Estimates, from a fitted model

For each compound: ML-estimated average volume per atom [Å³/atom]; ML-estimated thermal conductivity λ [W m⁻¹ K⁻¹]; ML-estimated highest zone-centre phonon frequency [cm-1]
Bi$_2$BrCl$_4$GaS$_2$: 26.8 0.62 386
Ag$_4$S$_3$Tl$_2$: 22.1 0.286 273
I$_8$Ta$_4$Te$_9$: 33.8 1.20 217
CsFeO$_2$: 18.61 3.13 708
B$_3$La$_4$Si$_4$: 19.94 10.4 680
Ir$_3$Mn$_3$O$_{12}$V$_2$: 11.44 3.64 757
B$_5$CoErO$_{10}$: 8.83 5.1 1335
Mn3V: 12.49 14.1 290
Nd2(Zn2B)3: 15.41 20.0 542
AlCrPt$_2$Se$_8$: 21.7 2.76 328
Br$_6$Pt$_6$Zr: 24.0 2.38 247
BCo$_4$O$_7$Sr: 11.54 2.44 1097
C2/c Al$_4$S$_7$Sr: 22.3 1.47 528
Cd0.72Be0.28Te: 30.0 1.94 438
Fd$\bar{3}$m Y$_2$Zn$_{0.7}$Ni$_{0.3}$O$_4$: 13.26 3.20 687
Cd$_6$Gd$_4$Ge$_2$Ir: 22.7 2.96 216